Surrogate-model predictions

Task: estimate the estimated HSE06 result for an extra Mn atom between lattice sites as a nearest neighbour of the Ag-on-Si substitution in silicon.
Answer: binding energy (positive if they attract) (Fermi level at the conduction band's bottom) 1.82 eV

Task: estimate the surrogate HSE06 result for B substituting for Sn and one As atom in place of a host O atom side by side in alpha-SnO in P4/nmm.
Answer: binding energy associated with As_O(-1) + B_Sn(+1) + h⁺ → As_O–B_Sn(+1) 1.28 eV

Q: What does surrogate HSE06 give for the P_Si-V_C complex in 4H-SiC?
A: The binding energy associated with P_Si(+1) + v_C(0) → P_Si–v_C(+1) is 1.15 eV.

Task: estimate the ML-predicted HSE06 result for Cu substituting for Si immediately neighbouring the F_i defect in α-quartz SiO2.
Answer: binding energy at E_F = the valence band's top 0.99 eV

Q: What does estimated HSE06 give for a complex of a F atom occupying a N site and Lu at a Ga site in wurtzite GaN in P63mc?
A: The reaction energy gain for F_N(+2) + Lu_Ga(0) → F_N–Lu_Ga(+2) is 0.43 eV.

Task: estimate the estimated HSE06 result for a complex of Sr at a site normally held by Sc and Ga on the Sc sublattice at nearest-neighbour separation in bixbyite Sc2O3.
Answer: binding energy (positive if they attract) (Fermi level at mid-gap) 0.34 eV

Q: What does estimated HSE06 give for the first-neighbour pair formed by the Nb_Al substitutional defect and Ga occupying one Al site in wurtzite AlN in P63mc?
A: The binding energy (attraction positive) for Ga_Al(0) + Nb_Al(-2) → Ga_Al–Nb_Al(-2) is 0.12 eV.

Task: estimate the ML-estimated HSE06 result for Zn occupying one Ga site immediately neighbouring Ge substituting for Ga in β-Ga2O3 in C2/m.
Answer: association energy for Ge_Ga(+1) + Zn_Ga(-1) → Ge_Ga–Zn_Ga(0) 0.52 eV

Task: estimate the ML-estimated HSE06 result for O at an interstitial site adjacent to a single Mg atom replacing Hf in ferroelectric orthorhombic HfO2.
Answer: binding energy of the pair in charge state 0 1.59 eV

Task: estimate the estimated HSE06 result for a vacant O site and the Na interstitial on neighbouring sites in rutile TiO2.
Answer: equilibrium binding energy at mid-gap 0.07 eV

Q: What does ML-estimated HSE06 give for the N_O-Re_Hf complex in hafnon, HfSiO4?
A: The complex binding energy, N_O(+5) + Re_Hf(+3) → N_O–Re_Hf(+8) is -3.62 eV.

Q: What does ML-estimated HSE06 give for the Ba_Al-Cl_As complex in zinc-blende AlAs in F-43m?
A: The charge-conserving binding energy for Ba_Al(-1) + Cl_As(0) → Ba_Al–Cl_As(-1) is 1.07 eV.

Q: What does ML-estimated HSE06 give for In in place of one Zr atom next to W substituting for Hf in Hf0.5Zr0.5O2 in hafnia's polar orthorhombic form, with Hf and Zr in alternate (001) planes?
A: The defect-pair binding energy for In_Zr(-1) + W_Hf(-4) → In_Zr–W_Hf(-5) is -0.3 eV.

Q: What does surrogate HSE06 give for a Co_i interstitial beside a Br atom occupying an O site in α-Al2O3 in R-3c?
A: The binding energy in the neutral charge state is 1.9 eV.

Task: estimate the ML-HSE06 result for Si on Zn's site next to a vacancy of Zn in zinc-blende ZnTe.
Answer: pair binding energy for a Fermi level at the conduction band's bottom 0.1 eV

Q: What does ML-HSE06 give for a Co interstitial beside Sr in place of one Zn atom in InGaZnO4 in P2/m (an ordered alloy)?
A: The binding energy evaluated at mid-gap is 0.08 eV.

Task: estimate the ML-predicted HSE06 result for Nb on B's site next to Zr on B's site in BN in F-43m.
Answer: binding energy at E_F = the valence band's top -0.89 eV

Task: estimate the estimated HSE06 result for a nearest-neighbor pair of Sc replacing a La atom and Cl on the O site in hexagonal La2O3 in P-3m1.
Answer: charge-neutral pair binding energy 0.77 eV

Task: estimate the surrogate HSE06 result for As in place of one C atom next to a Bi_C substitution in diamond.
Answer: stabilization energy of the pair in As_C(+1) + Bi_C(-1) → As_C–Bi_C(0) 0.55 eV

Task: estimate the ML-predicted HSE06 result for the nearest-neighbour pair of N at an interstitial site and the Cl_O substitutional defect in cuprite Cu2O.
Answer: binding energy (positive if they attract) (between neutral defects) 1.19 eV

Q: What does estimated HSE06 give for a nearest-neighbor pair of interstitial H and a Zr atom occupying a Si site in β-Si3N4?
A: The binding energy, neutral complex from neutral partners is 0.63 eV.

Task: estimate the surrogate HSE06 result for the Ca_Si-V_Si pair in Si2N2O in Cmc21.
Answer: binding energy (positive if they attract) (Fermi level at the valence band's top) 2.7 eV

Q: What does surrogate HSE06 give for Re at a site normally held by Sn in the first coordination shell of a single Nb atom replacing Sn in rutile SnO2?
A: The neutral binding energy is -0.14 eV.

Task: estimate the ML-HSE06 result for Ga on the Mo site next to a Te_S substitution in bulk 2H-MoS2.
Answer: energy lowering upon pairing, Ga_Mo(0) + Te_S(0) → Ga_Mo–Te_S(0) 0.56 eV

Q: What does ML-estimated HSE06 give for a Cu atom occupying a Mg site paired with S at an O site in rock-salt MgO?
A: The binding energy of the -1 complex is 0.88 eV.

Task: estimate the surrogate HSE06 result for Lu on Zn's site next to interstitial K in wurtzite ZnO.
Answer: complex binding energy, Lu_Zn(+1) + K_i(+1) → Lu_Zn–K_i(+2) -0.45 eV

Task: estimate the ML-HSE06 result for the Zn_Ge-Cu_i pair in germanium.
Answer: fixed-charge binding energy for Zn_Ge(-2) + Cu_i(+1) → Zn_Ge–Cu_i(-1) 0.77 eV

Q: What does ML-HSE06 give for the O_Se-V_Zn complex in zinc-blende ZnSe?
A: The pair binding energy for a Fermi level at the conduction band's bottom is 0.36 eV.

Q: What does surrogate HSE06 give for F replacing an O atom paired with substitutional Ti on the Al sublattice in rhombohedral LaAlO3 in R-3c?
A: The binding energy (positive if they attract) (between neutral defects) is 0.13 eV.

Q: What does ML-HSE06 give for P at a Zr site next to S substituting for O in monoclinic ZrO2 in P21/c?
A: The neutral binding energy is 1.29 eV.

Task: estimate the estimated HSE06 result for F at an interstitial site immediately neighbouring the Na_i defect in bixbyite In2O3 in Ia-3.
Answer: binding energy associated with F_i(0) + Na_i(+1) → F_i–Na_i(+1) 0.27 eV